Values estimated by a neural network for materials that may not exist

With ML-r2SCAN+rVV10, we obtain for (NH$_{4}$)$_{2}$CrO$_{4}$ in P$\bar{1}$ a mean atomic volume of 8.50 Å³/atom.

Calculations on La16BeZnBi10 in P-6m2 with ML-r2SCAN+rVV10 yield a C13 of 28 GPa.